compound	symmetry	case	functional	remark	result
Be5Au contact on Ga2AsP(001)	-	-	ML-r2SCAN	-	interfacial energy σ 0.9 J/m2
Rb2B9Sb5O24	P2_1/c, no. 14	(001) surface plane, from the bulk band edges	ML-HSE06	-	ionisation energy 6.9 eV
NaBa6Nb(BO3)6	R-3, no. 148	O vacancy defect	ML-HSE06	further charges may be stable	charge-state transition level (+/0) referenced to the VBM 3.7 eV
MgRh2Cu3Si2	P3m1, no. 156	-	ML-r2SCAN	-	formation energy per atom -0.4 eV atom⁻¹
GeF2	Pbcn, no. 60	-	ML-r2SCAN	-	B0 13 GPa
tetragonal InGaP2(100) [zincblende (110)]/monoclinic Nb2O5(100)	-	-	ML-r2SCAN+rVV10 with HSE06 band edges	-	hole barrier from InGaP2 into Nb2O5 3.0 eV
O3AuIn	C2/m, no. 12	-	ML-r2SCAN	-	shear modulus G 34 GPa
amorphous Al48Ta40Te12 oxide	-	-	ML-r2SCAN with HSE06's shift	a learned potential made the glass; this method failed a lab check	estimated Tauc band gap 4.6 eV
Rb8Ni3Pd9Pt4O24	C2/c, no. 15	-	ML-r2SCAN	without LO-TO splitting	top zone-centre optical mode 664 cm⁻¹
amorphous SiO2/HfO2 with a dipole layer of V oxide (3.6×10¹⁴ cations/cm²)	-	-	ML-r2SCAN	a learned potential made the glass; this method failed a lab check; the HfO2 is largely crystalline	change in threshold voltage -0.23 V
Bi3Ru electrode on a-Al2O3	-	-	ML-r2SCAN	a learned potential made the glass	work per unit area to separate the interface without relaxation 0.1 J/m2
La5HfIr6	Cmmm, no. 65	-	ML-r2SCAN	-	formation energy per atom -0.7 eV atom⁻¹
a-Hf–Ge–Te (33 at.% Hf, 16 at.% Ge and 51 at.% Te)	-	-	ML-r2SCAN+rVV10	a learned potential made the glass	energy of formation -0.5 eV atom⁻¹
Gd2Ge2O7	P-1, no. 2	-	ML-r2SCAN	-	shear modulus G 47 GPa
cubic YZn(111) on top of tetragonal HgCdTe2(001) [zincblende (100)]	-	-	ML-r2SCAN+rVV10	this method failed a lab check	W_sep 2.2 J/m2
YPrO3	Pnma, no. 62	-	ML-r2SCAN	-	isotropic average of the lattice thermal conductivity tensor at 300 K without isotopic disorder (phonon Boltzmann equation, r2SCAN meta-GGA) 2.0 W/mK